Estimated by a model fitted to DFT

With ML-hybrid DFT (HSE06), we obtain for Pd on Si's site next to interstitial Cu in zinc-blende SiGe (F-43m) (an ordered alloy) a binding energy (positive if they attract) (Pd_Si(-1) + Cu_i(+1) → Pd_Si–Cu_i(0)) of 0.73 eV.
With ML-predicted hybrid DFT (HSE06), we obtain for the complex formed by F incorporated on the O sublattice and P incorporated on the O sublattice in anatase titanium(IV) oxide a binding energy (positive if they attract) (F_O(+1) + P_O(+5) → F_O–P_O(+6)) of -0.17 eV.
Calculations on the complex formed by B incorporated on the Zn sublattice and Re incorporated on the Zn sublattice in sphalerite zinc monoselenide with ML-hybrid DFT (HSE06) yield a binding energy (positive if they attract) (B_Zn(+1) + Re_Zn(+2) → B_Zn–Re_Zn(+3)) of -0.45 eV.
With ML-estimated hybrid DFT (HSE06), we obtain for the complex formed by B incorporated on the Zr sublattice and C at an interstitial site in monoclinic ordered Hf$_{0.5}$Zr$_{0.5}$O$_{2}$ (Pc) (chemically ordered alloy) a binding energy (positive if they attract) (Fermi level at the host's own trapped hole's level) of 2.05 eV.
With ML-predicted hybrid DFT (HSE06), we obtain for the complex formed by C incorporated on the W sublattice and Hf incorporated on the W sublattice in 2H-tungsten(IV) selenide a binding energy (positive if they attract) (C_W(0) + Hf_W(0) → C_W–Hf_W(0)) of 0.71 eV.
Calculations on Be on Ga's site next to interstitial H in InGaZnO4 (P2/m) (an ordered alloy) with ML-estimated hybrid DFT (HSE06) yield a binding energy (positive if they attract) (Fermi level at the conduction band's bottom) of 0.96 eV.
Calculations on In on Ga's site next to Nb on Ga's site in zinc-blende GaAs (F-43m) with ML-hybrid DFT (HSE06) yield a binding energy (positive if they attract) (between neutral defects) of 0.06 eV.
With ML-hybrid DFT (HSE06), we obtain for the complex formed by As incorporated on the N sublattice and Ga incorporated on the N sublattice in beta-trisilicon tetranitride a binding energy (positive if they attract) (Fermi level at the conduction band's bottom) of 0.42 eV.
Calculations on the complex formed by Cu incorporated on the Ga sublattice and La incorporated on the Ga sublattice in 3C-gallium monophosphide with ML-predicted hybrid DFT (HSE06) yield a binding energy (positive if they attract) (Cu_Ga(0) + La_Ga(0) → Cu_Ga–La_Ga(0)) of 0.32 eV.
With surrogate hybrid DFT (HSE06), we obtain for Al on C's site next to Fe on C's site in C (Fd-3m) a binding energy (positive if they attract) (Al_C(-1) + Fe_C(0) → Al_C–Fe_C(-1)) of -0.03 eV.
Calculations on the complex formed by In incorporated on the Zr sublattice and W incorporated on the Si sublattice in zircon (ZrSiO$_{4}$) with ML-predicted hybrid DFT (HSE06) yield a binding energy (positive if they attract) (between neutral defects) of 4.24 eV.
Calculations on B on Si's site next to interstitial O in alpha-quartz SiO2 (P3221) with ML-estimated hybrid DFT (HSE06) yield a binding energy (positive if they attract) (Fermi level at the conduction band's bottom) of -1.65 eV.
Calculations on Cd on Ga's site next to interstitial H in zinc-blende GaSb (F-43m) with surrogate hybrid DFT (HSE06) yield a binding energy (positive if they attract) (between neutral defects) of 1.28 eV.
With ML-predicted hybrid DFT (HSE06), we obtain for the complex formed by H at an interstitial site and K at an interstitial site in hexagonal lanthanum sesquioxide (P$\bar{3}$m1) a binding energy (positive if they attract) (H_i(+1) + K_i(+1) → H_i–K_i(+2)) of 0.05 eV.
Calculations on the complex formed by Ga incorporated on the B sublattice and Na at an interstitial site in hexagonal boron nitride with ML-hybrid DFT (HSE06) yield a binding energy (positive if they attract) (Ga_B(0) + Na_i(+1) → Ga_B–Na_i(+1)) of 0.53 eV.
Calculations on the complex formed by In incorporated on the Cd sublattice and Mn incorporated on the Cd sublattice in zinc-blende cadmium(II) telluride (F$\bar{4}$3m) with ML-predicted hybrid DFT (HSE06) yield a binding energy (positive if they attract) (In_Cd(+1) + Mn_Cd(-1) → In_Cd–Mn_Cd(0)) of 0.37 eV.
Calculations on the complex formed by Cd incorporated on the Ga sublattice and Hf incorporated on the Ga sublattice in alpha-gallium mononitride with ML-estimated hybrid DFT (HSE06) yield a binding energy (positive if they attract) (Fermi level at the valence band's top) of 0.16 eV.
Calculations on the complex formed by Fe at an interstitial site and N at an interstitial site in 4H-carborundum with ML-estimated hybrid DFT (HSE06) yield a binding energy (positive if they attract) (between neutral defects) of 1.96 eV.
With ML-hybrid DFT (HSE06), we obtain for the complex formed by Fe incorporated on the Hf sublattice and Na incorporated on the Hf sublattice in zircon-type hafnium(IV) silicate a binding energy (positive if they attract) (Fe_Hf(-1) + Na_Hf(-1) → Fe_Hf–Na_Hf(-2)) of 0.62 eV.
With estimated hybrid DFT (HSE06), we obtain for the complex formed by Sc incorporated on the Cu sublattice and Li at an interstitial site in cubic Cu$_{2}$O (red copper oxide) (Pn$\bar{3}$m) a binding energy (positive if they attract) (between neutral defects) of -0.01 eV.
With ML-predicted hybrid DFT (HSE06), we obtain for the complex formed by Fe incorporated on the In sublattice and N incorporated on the P sublattice in cubic indium monophosphide (F$\bar{4}$3m) a binding energy (positive if they attract) (between neutral defects) of 0.07 eV.
With ML-hybrid DFT (HSE06), we obtain for the complex formed by Si incorporated on the Hf sublattice and Li at an interstitial site in ferroelectric orthorhombic hafnium(IV) oxide a binding energy (positive if they attract) (between neutral defects) of 1.55 eV.
With ML-predicted hybrid DFT (HSE06), we obtain for the complex formed by Lu incorporated on the Sn sublattice and Fe at an interstitial site in alpha-tin(II) oxide a binding energy (positive if they attract) (between neutral defects) of 1.26 eV.
Calculations on the complex formed by Mn incorporated on the Ga sublattice and S incorporated on the O sublattice in β-gallium sesquioxide with ML-hybrid DFT (HSE06) yield a binding energy (positive if they attract) (Mn_Ga(+1) + S_O(+2) → Mn_Ga–S_O(+3)) of 0.06 eV.
Calculations on the complex formed by a Zn substitutional and Cl at an interstitial site in diamond cubic elemental silicon with ML-predicted hybrid DFT (HSE06) yield a binding energy (positive if they attract) (Zn_Si(-1) + Cl_i(+1) → Zn_Si–Cl_i(0)) of 1.36 eV.
With estimated hybrid DFT (HSE06), we obtain for the complex formed by Cd incorporated on the Al sublattice and a vacant Al site in α-aluminum(III) oxide (R$\bar{3}$c) a binding energy (positive if they attract) (Fermi level at the valence band's top) of 0.02 eV.
With estimated hybrid DFT (HSE06), we obtain for interstitial H next to interstitial N in α-quartz GeO2 (P3121) a binding energy (positive if they attract) (H_i(+1) + N_i(-2) → H_i–N_i(-1)) of 3.5 eV.
With ML-predicted hybrid DFT (HSE06), we obtain for the complex formed by Fe incorporated on the Zr sublattice and a vacant Zr site in m-zirconium(IV) oxide a binding energy (positive if they attract) (Fe_Zr(-1) + v_Zr(0) → Fe_Zr–v_Zr(-1)) of 0.44 eV.
With ML-hybrid DFT (HSE06), we obtain for the complex formed by Ag incorporated on the Zn sublattice and I incorporated on the O sublattice in wurtzite zinc monoxide a binding energy (positive if they attract) (Ag_Zn(+1) + I_O(+1) → Ag_Zn–I_O(+2)) of 0.72 eV.
With estimated hybrid DFT (HSE06), we obtain for the complex formed by Al incorporated on the Sr sublattice and Mo incorporated on the Ti sublattice in antiferrodistortive strontium titanium trioxide a binding energy (positive if they attract) (Al_Sr(+1) + Mo_Ti(+1) → Al_Sr–Mo_Ti(+2)) of 0 eV.
Calculations on the complex formed by C incorporated on the Mo sublattice and Cl incorporated on the S sublattice in molybdenite (moly disulfide) (P6$_{3}$/mmc) with estimated hybrid DFT (HSE06) yield a binding energy (positive if they attract) (C_Mo(-1) + Cl_S(+1) → C_Mo–Cl_S(0)) of 1.18 eV.
With ML-hybrid DFT (HSE06), we obtain for Ca on Al's site next to interstitial vanadium (V, which isn't a vacancy) in wurtzite AlN (P63mc) a binding energy (positive if they attract) (between neutral defects) of 4.19 eV.